BaIrCr2B2 [P-42m] by ML-PBEsol -> cell volume per atom 15.5 A^3/atom
B19 MoPt by ML-r²SCAN -> largest phonon band gap 0 cm-1
Mn2SiS4 [Pnma] by ML-r²SCAN+rVV10 -> site magnetic moment (max.) 4.3 Bohr magnetons
CoTiMo2O6 [R3] by ML-r²SCAN+U -> phonon free energy F_ph(600 K) -39 meV/atom